Estimated by a model fitted to DFT

SrZnF4(101) on top of MgAl2C2(10-11)
functional: surrogate r2SCAN+rVV10
work of separation per unit area: 1.72 J m⁻²